Values estimated by a neural network for known or invented materials (not simulated directly).

* Ti6CuSn2 (P-62m): ML-r2SCAN absorption of a small sphere in water (400 to 700 nm) 15.2 μm²/μm³
* Zr4ZnGe3Ir16 (Pm): ML-r2SCAN absorption of a small sphere in water (400 to 700 nm) 9.2 μm²/μm³
* PtCuGa2 (P-1): ML-r2SCAN absorption of a small sphere in water (400 to 700 nm) 16.8 μm²/μm³
* Ba7Sr7Ni3Pt2Au3 (P3m1, #156): ML-r2SCAN absorption of a small sphere in water (400 to 700 nm) 37.0 μm²/μm³
* Ba2Sr4Ca2Al15Pd15 (P4, #75): ML-r2SCAN absorption of a small sphere in water (400 to 700 nm) 29.6 μm²/μm³
* Sr3Rh7Al2 (R-3m): ML-r2SCAN absorption of a small sphere in water (400 to 700 nm) 19.5 μm²/μm³
* Ni2Zn3Sn2 (P63/mmc, #194): ML-r2SCAN absorption of a small sphere in water (400 to 700 nm) 13.4 μm²/μm³
* ScRu4ZnGa2 (P4/mmm): ML-r2SCAN absorption of a small sphere in water (400 to 700 nm) 16.4 μm²/μm³
* Rh3Ag2Mg3 (Immm, #71): ML-r2SCAN absorption of a small sphere in water (400 to 700 nm) 20.3 μm²/μm³
* Ti9Ga3Ir8PtRh3 (P4/mmm, #123): ML-r2SCAN absorption of a small sphere in water (400 to 700 nm) 8.13 μm²/μm³
* Mg8Sn3Ir2PdRh3 (P-1): ML-r2SCAN absorption of a small sphere in water (400 to 700 nm) 20.1 μm²/μm³
* YHfAl5 (P4/mmm, #123): ML-r2SCAN absorption of a small sphere in water (400 to 700 nm) 13.5 μm²/μm³
* Nb2Ni3Zn (Fmmm): ML-r2SCAN absorption of a small sphere in water (400 to 700 nm) 10.2 μm²/μm³
* Ta4NbRu5 (P4/mmm): ML-r2SCAN absorption of a small sphere in water (400 to 700 nm) 8.29 μm²/μm³
* Y3Cu4Ga4 (Immm, #71): ML-r2SCAN absorption of a small sphere in water (400 to 700 nm) 24.2 μm²/μm³
* BaCo2B2 (I4/mmm): ML-r2SCAN absorption of a small sphere in water (400 to 700 nm) 18.3 μm²/μm³